Neural-network predictions for possibly hypothetical materials (not calculations):

We ran ML-r²SCAN on ScHf4N5 (I4/m) and found that its interband ε2 (1 eV) is 4.14.
We ran ML-r²SCAN on monoclinic Al2NbLa5Ge2 (Pc) and found that its interband ε2 (1 eV) is 30.4.
When Hf5TiFe2P8 (R3c) is calculated with ML-r2SCAN+rVV10, the interband ε2 (1 eV) is 33.2.
When La2Pd5Ga5 (Pmmm) is calculated with ML-r²SCAN, the interband ε2 (1 eV) is 27.7.
We ran ML-r²SCAN on CaAu2MnGa (P4/nmm) and found that its interband ε2 (1 eV) is 38.2.
We ran ML-r²SCAN on orthorhombic InZn2NiSr (Imm2) and found that its interband ε2 (1 eV) is 31.6.
When tetragonal AlPt4Ca2Si3 (P-4m2) is calculated with ML-r²SCAN, the interband ε2 (1 eV) is 37.6.
We ran ML-r²SCAN on monoclinic Ga4ZnIr (C2/m) and found that its interband ε2 (1 eV) is 30.0.
We ran ML-r²SCAN on tetragonal Al2Ag9Sr (I4_1/amd) and found that its interband ε2 (1 eV) is 46.1.
When Y3Cu2Ga4 (C2/m) is calculated with ML-r²SCAN, the interband ε2 (1 eV) is 32.9.
When tetragonal MnNb2P9Rh3 (P4mm) is calculated with ML-r²SCAN, the interband ε2 (1 eV) is 19.4.
When cubic PtV6As (Pm-3) is calculated with ML-r²SCAN, the interband ε2 (1 eV) is 54.2.
When orthorhombic Sn2Ag5Ba (Immm) is calculated with ML-r²SCAN, the interband ε2 (1 eV) is 26.8.
We ran ML-r²SCAN on orthorhombic TbMg4Ni6P2Pd2 (Pmma) and found that its interband ε2 (1 eV) is 35.8.
When orthorhombic Au2Pd3Nb (Cmmm) is calculated with ML-r²SCAN, the interband ε2 (1 eV) is 33.6.
When rhombohedral Sn5Nb2Ti5Se12 (R-3m) is calculated with ML-r²SCAN, the interband ε2 (1 eV) is 22.8.
We ran ML-r²SCAN on hexagonal Zn4HfMg (P6/mmm) and found that its interband ε2 (1 eV) is 17.4.
When orthorhombic Cu6GaZn3TmTb8 (Pmm2) is calculated with ML-r²SCAN, the interband ε2 (1 eV) is 39.0.
We ran ML-r²SCAN on Mn2Pd3Rh4 (C2/m) and found that its interband ε2 (1 eV) is 69.
When trigonal Sn2MgSrGe2 (P-3m1) is calculated with ML-r²SCAN, the interband ε2 (1 eV) is 14.4.
We ran ML-r²SCAN on orthorhombic CuSi2 (Cmcm) and found that its interband ε2 (1 eV) is 18.9.
We ran ML-r²SCAN on ScAu3Pd12 (P4/mmm) and found that its interband ε2 (1 eV) is 37.6.
When rhombohedral SnAu4CuMg2 (R-3m) is calculated with ML-r²SCAN, the interband ε2 (1 eV) is 40.1.
When rhombohedral Te2Mn3Ni (R-3m) is calculated with ML-r²SCAN, the interband ε2 (1 eV) is 7.5.
When orthorhombic IrZrGe3 (Cmmm) is calculated with ML-r²SCAN, the interband ε2 (1 eV) is 24.3.
We ran ML-r2SCAN+U on tetragonal ZnMn2Br8 (I-42m) and found that its interband ε2 (1 eV) is 3.21.
We ran ML-r²SCAN on orthorhombic RuEuB4 (Pbam) and found that its interband ε2 (1 eV) is 20.9.
We ran ML-r²SCAN on trigonal BiGaNbSr6O10 (P31m) and found that its interband ε2 (1 eV) is 0.507.
When orthorhombic Rh5Bi3Hg6Ga3Ca12 (Cmmm) is calculated with ML-r²SCAN, the interband ε2 (1 eV) is 26.9.
We ran ML-r²SCAN on orthorhombic Al2MgLa3 (Pmm2) and found that its interband ε2 (1 eV) is 39.8.
We ran ML-r²SCAN on tetragonal Zn15AgPd4 (P4/mmm) and found that its interband ε2 (1 eV) is 10.9.
We ran ML-r²SCAN on trigonal SnIr6La2 (P-3m1) and found that its interband ε2 (1 eV) is 46.9.